compound	symmetry	case	theory	remark	result
trirutile WTaLiO6	-	-	ML-DFT-r2SCAN	-	static permittivity 69
PbTiO3–BaxPb1−xTiO3 (x = 0.5) heterointerface, strained to PbTiO3 (001)	-	-	an ML model of a dielectric-dependent hybrid + SOC	this method failed a lab check	hole barrier from the first layer into the second 0.13 eV
InSmSrS4	Pnma	(111) surface plane	ML-DFT-r2SCAN	4f levels left out	ionization energy 5.43 eV
YGe	Cmcm	(001) surface	ML-DFT-r2SCAN	-	work function 3.23 eV
W6ZnO12	R-3	-	ML-DFT-HSE06	-	predicted band gap 2.64 eV
In2ZnAu7Sb2	I4/mmm	-	ML-DFT-r2SCAN	-	shear modulus 18.8 GPa
Ba3In2P4O16	P2_1/c	-	ML-DFT-HSE06	-	predicted band gap 5.89 eV
I4/mcm AgAuF4(112) on Fm-3m Li2O(111)	-	-	ML-r2SCAN+rVV10 with HSE06 band edges	-	valence offset (film less substrate) -0.77 eV
SnLa3Ge4	Pm-3m	interchange of one La atom and one Sn atom, charge: 0	ML-r2SCAN+rVV10	-	energy to exchange two nearby atoms 1.00 eV
In0.125Al0.5625Ga0.3125N–In0.125Al0.25Ga0.625N heterointerface, strained to AlN (0001)	-	-	ML-HSE06 + SOC	this method failed a lab check	hole barrier from the first layer into the second -0.25 eV
amorphous Al74B18C8	-	-	ML-DFT-r2SCAN	a learned potential made the glass	density 3.33 g/cm³
Ra2Au2Se5	Pbca	(100) surface	ML-DFT-r2SCAN	-	ionization energy 4.65 eV
PbNaCs2	Cmcm	-	ML-DFT-HSE06	-	predicted band gap 0.00 eV
Ga2Ag2Te3Se	C2	selenium-site nitrogen, at the defect's most favorable μ limit	ML-r2SCAN+rVV10 with HSE06 band edges	further charges may be stable	formation energy with Fermi level in mid gap 2.14 eV
Al3AuMn2Zr3	P-62m	-	ML-DFT-r2SCAN	-	bulk modulus 114 GPa
Pr3H15N2	P-62m	(10-10) surface plane	ML-DFT-PBEsol	-	surface energy 0.37 J/m2